Surrogate-model predictions

We ran surrogate r²SCAN+rVV10 on a Cu₃Au(111) coating on Ti-terminated Mn5Si3-structured Ti₅Si₃(0001) (remark: this method has passed no lab check, and failed one on pairs that react) and found that its work of separation W_sep is 3.7 J/m^2.

We ran surrogate r²SCAN+rVV10 on F-43m ZnSe(110) on I-42d ZnSnAs2(110) and found that its work of separation W_sep is 1.2 J/m^2.

When the tetragonal PdHg(101)/rhombohedral Ba₂PCl(0001) interface is calculated with surrogate r²SCAN+rVV10 (remark: this method failed a lab check: work of separation), the work of separation W_sep is 0.5 J/m^2.

When the tetragonal Ti₅Si₄(001)/Cu3Au-type NbIr₃(111) interface is calculated with surrogate r²SCAN+rVV10, the work of separation W_sep is 4.3 J/m^2.

When the B1 NdTe(100)/cubic SrTiO₃(100) interface is calculated with surrogate r²SCAN+rVV10 (remark: this method failed a lab check: work of separation), the work of separation W_sep is 1.2 J/m^2.

We ran surrogate r²SCAN+rVV10 on the cubic Mg₃NF₃(100)/antiferroelectric PbZrO₃(001) interface and found that its work of separation W_sep is 2.6 J/m^2.

We ran surrogate r²SCAN+rVV10 on the CrSi2-type TaGe₂(10-10)/tetragonal Mn₂Au(110) interface and found that its work of separation W_sep is 2.5 J/m^2.

We ran surrogate r²SCAN+rVV10 on P4/mbm Mo3B2(100) on P6/mmm ScB2(10-11) and found that its work of separation W_sep is 4 J/m^2.

When P63/mmc Sc2O2S(0001) on Fd-3m C(110) is calculated with surrogate r²SCAN+rVV10, the work of separation W_sep is 1.4 J/m^2.

When the cubic LaNi₂(110)/monoclinic ScNbO₄(110) interface is calculated with surrogate r²SCAN+rVV10 (remark: this method failed a lab check: work of separation), the work of separation W_sep is 1.9 J/m^2.

We ran surrogate r²SCAN+rVV10 on the tetragonal NbRu(101)/cubic Rb₃AuO(110) interface (remark: this method failed a lab check: work of separation) and found that its work of separation W_sep is 1.8 J/m^2.

We ran surrogate r²SCAN+rVV10 on the orthorhombic NbB(010)/cubic Sc₃InN(111) interface and found that its work of separation W_sep is 3.5 J/m^2.

We ran surrogate r²SCAN+rVV10 on the orthorhombic Pb₂OClF(001)/hexagonal InGaO₃(11-20) interface and found that its work of separation W_sep is 0.8 J/m^2.

When the tetragonal Cu₂CdSnS₄(001)/orthorhombic antiperovskite Ba₃GeO(010) interface is calculated with surrogate r²SCAN+rVV10, the work of separation W_sep is 1.4 J/m^2.

We ran surrogate r²SCAN+rVV10 on the WC-type ZrTe(10-10)/tetragonal Ni₃P(100) interface and found that its work of separation W_sep is 1.5 J/m^2.

We ran surrogate r²SCAN+rVV10 on the bct In(101)/cubic RhSi(111) interface and found that its work of separation W_sep is 2.5 J/m^2.

We ran surrogate r²SCAN+rVV10 on the cubic CoSi₂(110)/B35 CoSn(0001) interface and found that its work of separation W_sep is 4 J/m^2.

We ran surrogate r²SCAN+rVV10 on the orthorhombic MoP₂(010)/cubic CsHgF₃(110) interface (remark: this method failed a lab check: work of separation) and found that its work of separation W_sep is 1.1 J/m^2.

When a W(110) coating on Si-terminated A15-structured V₃Si(111) is calculated with surrogate r²SCAN+rVV10 (remark: this method has passed no lab check, and failed one on pairs that react), the work of separation W_sep is 4.7 J/m^2.

When the cubic Laves phase LuIr₂(111)/yellow TlI(001) interface is calculated with surrogate r²SCAN+rVV10 (remark: this method failed a lab check: work of separation), the work of separation W_sep is 1.2 J/m^2.

We ran surrogate r²SCAN+rVV10 on the scheelite-type CaWO₄(112)/tetragonal ZnCN₂(110) interface and found that its work of separation W_sep is 0.6 J/m^2.

We ran surrogate r²SCAN+rVV10 on the body-centered cubic Nb(100)/cubic K₂PdCl₆(111) interface (remark: this method failed a lab check: work of separation) and found that its work of separation W_sep is 2.5 J/m^2.

We ran surrogate r²SCAN+rVV10 on the γ-Ni(110)/cubic Nb₃Sn(110) interface and found that its work of separation W_sep is 4.8 J/m^2.

We ran surrogate r²SCAN+rVV10 on the hexagonal Pd₂Ge(11-21)/monoclinic Hf₂Te(001) interface and found that its work of separation W_sep is 1.8 J/m^2.

We ran surrogate r²SCAN+rVV10 on P63/mmc WS2(0001) on I-42d ZnGeAs2(101) and found that its work of separation W_sep is 0.2 J/m^2.

When Pnma PdSi(101) on Fm-3m PbS(100) is calculated with surrogate r²SCAN+rVV10 (remark: this method failed a lab check: work of separation), the work of separation W_sep is 1 J/m^2.

When R-3m Ti5Al2C3(0001) on P63/mmc Co(0001) is calculated with surrogate r²SCAN+rVV10, the work of separation W_sep is 5.1 J/m^2.

When a Fe(110) coating on rhombohedral perovskite-structured LaAlO₃(10−10) is calculated with surrogate r²SCAN+rVV10 (remark: this method failed a lab check: a work of adhesion's change between two substrates), the work of separation W_sep is 1.3 J/m^2.

When the rhombohedral Sr₂NBr(0001)/cubic Si(111) interface is calculated with surrogate r²SCAN+rVV10, the work of separation W_sep is 0.9 J/m^2.

When the tetragonal NbPd₃(001)/cubic Cu₃TaSe₄(100) interface is calculated with surrogate r²SCAN+rVV10 (remark: this method failed a lab check: work of separation), the work of separation W_sep is 1.8 J/m^2.

When the ε-Ni₃N(10-11)/hexagonal Zn(0001) interface is calculated with surrogate r²SCAN+rVV10, the work of separation W_sep is 3.6 J/m^2.

We ran surrogate r²SCAN+rVV10 on Ima2 Sr2In2O5(100) on F-43m AlAs(110) and found that its work of separation W_sep is 2.5 J/m^2.